Estimated by a model fitted to DFT

With ML-estimated DFT-HSE06, we obtain for a pair made of a Zr dopant on a Si site and a Cd dopant on a Si site in quartz (silicon dioxide) (space group No. 154) (remark: shallow levels aren't counted) a transition level above valence band (-1/-2) of 3.2 eV.

With ML-estimated DFT-HSE06, we obtain for C on Si's site next to Pd on Si's site in diamond cubic Si (space group Fd-3m) (remark: shallow levels aren't counted) a transition level above valence band (0/-1) of 0.95 eV.

Calculations on a pair made of a Ti dopant on a W site and a Mo dopant on a W site in 2H-tungsten disulphide with ML-estimated DFT-HSE06 (remark: shallow levels aren't counted) yield a transition level above valence band (0/-1) of 0.15 eV.

Calculations on Mg on Al's site next to interstitial Cl in α-Al2O3 (space group R-3c) with ML-DFT-HSE06 (remark: shallow levels aren't counted) yield a transition level above valence band (+1/0) of 0.89 eV.

Calculations on a pair made of K in an interstitial position and Cu in an interstitial position in h-boron nitride (space group No. 194) with surrogate DFT-HSE06 (remark: shallow levels aren't counted) yield a transition level above valence band (+2/+1) of 2.91 eV.

Calculations on a pair made of a Te dopant on an O site and a Cl dopant on an O site in bixbyite scandium(III) oxide with estimated DFT-HSE06 (remark: shallow levels aren't counted) yield a transition level above valence band (+5/+3) of 0.77 eV.

Calculations on N on Ge's site next to a vacancy of Ge in zinc-blende SiGe (space group F-43m) (an ordered alloy) with ML-DFT-HSE06 (remark: shallow levels aren't counted) yield a transition level above valence band (+1/0) of 0.04 eV.

Calculations on F on Ca's site next to interstitial Mn in CaF2 (space group Fm-3m) with estimated DFT-HSE06 (remark: shallow levels aren't counted) yield a transition level above valence band (-1/-2) of 6.43 eV.

Calculations on a pair made of Cu in an interstitial position and Be in an interstitial position in zinc-blende gallium(III) phosphide (space group No. 216) with ML-estimated DFT-HSE06 (remark: shallow levels aren't counted) yield a transition level above valence band (+1/-1) of 1.93 eV.

Calculations on a pair made of a Ti dopant on a W site and a Ti dopant on a W site in 2H-tungsten(IV) selenide with ML-estimated DFT-HSE06 (remark: shallow levels aren't counted) yield a transition level above valence band (-2/-3) of 1.29 eV.

With surrogate DFT-HSE06, we obtain for a pair made of Cr in an interstitial position and a Ba dopant on a Zn site in wurtzite zinc(II) oxide (space group No. 186) (remark: shallow levels aren't counted) a transition level above valence band (+2/+1) of 1.51 eV.

With ML-DFT-HSE06, we obtain for a pair made of H in an interstitial position and a Na dopant on a Cu site in dicopper oxide (space group No. 224) (remark: shallow levels aren't counted) a transition level above valence band (0/-1) of 1.5 eV.

Calculations on Re on Hf's site next to a vacancy of Hf in HfO2 (space group Pca21) with ML-DFT-HSE06 (remark: shallow levels aren't counted) yield a transition level above valence band (-2/-3) of 3.55 eV.

With estimated DFT-HSE06, we obtain for a pair made of H in an interstitial position and a Mo dopant on a Ga site in β-gallia (space group No. 12) (remark: shallow levels aren't counted) a transition level above valence band (+2/+1) of 2.72 eV.

Calculations on Li on Ge's site next to Sn on Ge's site in diamond-cubic Ge (space group Fd-3m) with ML-DFT-HSE06 (remark: shallow levels aren't counted) yield a transition level above valence band (-1/-3) of 0.69 eV.

Calculations on a pair made of a W dopant on a Zr site and a Be dopant on a Zr site in baddeleyite (zirconium oxide) with estimated DFT-HSE06 (remark: shallow levels aren't counted) yield a transition level above valence band (+2/0) of 1.03 eV.

Calculations on La on Zr's site next to Ta on Zr's site in HfZrO4 (space group Pc) (an ordered alloy) with ML-DFT-HSE06 (remark: shallow levels aren't counted) yield a transition level above valence band (+2/+1) of 0.42 eV.

Calculations on a pair made of a La dopant on an In site and an Ag dopant on an In site in bixbyite indium sesquioxide (space group No. 206) with estimated DFT-HSE06 (remark: shallow levels aren't counted) yield a transition level above valence band (-1/-2) of 1.54 eV.

With surrogate DFT-HSE06, we obtain for a pair made of a Sr dopant on a Ga site and a Ca dopant on a Ga site in wurtzite gallium(III) nitride (remark: shallow levels aren't counted) a transition level above valence band (+1/0) of 0.4 eV.

With estimated DFT-HSE06, we obtain for a pair made of a Sc dopant on a Mo site and a N dopant on a S site in molybdenite (molybdenum(IV) sulfide) (space group No. 194) (remark: shallow levels aren't counted) a transition level above valence band (-2/-3) of 1.26 eV.

With estimated DFT-HSE06, we obtain for a pair made of an Al dopant on a Si site and an Al dopant on a Si site in β-trisilicon tetranitride (space group No. 176) (remark: shallow levels aren't counted) a transition level above valence band (+1/0) of 0.02 eV.

Calculations on a pair made of Na in an interstitial position and a Mg dopant on a Ge site in tetragonal germanium oxide with surrogate DFT-HSE06 (remark: shallow levels aren't counted) yield a transition level above valence band (0/-1) of 0.76 eV.

Calculations on a pair made of vanadium in an interstitial position and an In dopant on an Y site in cubic yttrium(III) oxide (space group No. 206) with ML-DFT-HSE06 (remark: shallow levels aren't counted) yield a transition level above valence band (+2/+1) of 3.32 eV.

Calculations on a pair made of a Sb dopant on a C site and a C-on-Si antisite defect in 4H-carborundum with estimated DFT-HSE06 (remark: shallow levels aren't counted) yield a transition level above valence band (+2/+1) of 0.27 eV.